Machine-learning estimates, not calculations

Compound & Functional & Work of separation [J/m^2] \\
\hline
cubic RuAl(110)/trigonal Ti$_{2}$O(01$\bar{1}$1) stack & ML-predicted r²SCAN+rVV10 & 3.86 \\
Fm-3m Pd(111) on Fm-3m Pb(100) & ML-predicted r²SCAN+rVV10 & 2.85 \\